Al₄SbP₃ in P4̄3m, neutral missing Al atom (VAl), Al-rich
functional: ML-r2SCAN+rVV10
defect formation energy: 4.10 eV

RuAs₃Se₉ in P1̄, neutral missing Se atom (VSe), Se-rich
functional: ML-r²SCAN
defect formation energy: 0.69 eV